thallium barium selenide (TlBaSe₃) in R3̄, #148 by ML-DFT-r2SCAN => modulus of rigidity 7.9 GPa
LaB2O4Cl in P-1, (001) surface by ML-DFT-r2SCAN => E_vac − E_VBM 8.17 eV
amorphous Ge12Ga11S77 by ML-r2SCAN+D3 (remark: a learned potential made the glass) => estimated energy gap excluding band tails 1.94 eV
beryllium telluride (110) contacted by Ta₅Sb₄ by ML-r2SCAN with HSE06 band edges (remark: this method failed a lab check) => n-type Schottky barrier 1.79 eV
intermetallic SrSm₂Au₄ in I4/mmm, #139 by ML-DFT-r2SCAN => bulk modulus 72 GPa
intermetallic Ti₃Mn₂Ag in P4/mmm, #123 by ML-DFT-r2SCAN => estimated bandgap 0.00 eV
glassy Si₀.₆₄Ti₀.₂₂Y₀.₁₄O₁.₀₀₆N₀.₆₁₆ by ML-DFT-HSE06 (remark: a learned potential made the glass) => estimated energy gap including band tails 3.20 eV
Mg₁₆Hg₃Ge₂Pt₅ in P3̄m1, #164 by ML-DFT-r2SCAN => unscreened plasma frequency 4.21 eV
Sr3HfO5 in P4/nmm by ML-DFT-r2SCAN => effective hole mass 2.17 m0
orthorhombic cesium lead bromide (010) covered by InGaSb₂(100) [zincblende (110)] by ML-r2SCAN+rVV10 (remark: this method failed a lab check) => interface separation energy 0.45 J m⁻²
ordered LaNi₂Ga₀.₅Al₀.₅ in P3̄m1, #164, (0001) face by ML-DFT-r2SCAN => WF 2.18 eV
strontium hafnium sulfide (SrHf₄S₈) in R3̄m, #166, (0001) face by ML-RPBE => H adsorption energy (RPBE) 0.45 eV
In3Ce2Pd2 in I4/mmm by ML-DFT-r2SCAN => bulk modulus 72 GPa
Cs2SF6 in Fm-3m by ML-r2SCAN+rVV10 => effective hole mass 15.2 m0
glassy Sb₅₅Ge₁₈S₂₇ by ML-r2SCAN+rVV10 (remark: a learned potential made the glass) => Young's modulus of elasticity 32.1 GPa
intermetallic Co₂RuIr₉ in P4/mmm, #123 by ML-DFT-r2SCAN => bulk modulus 332 GPa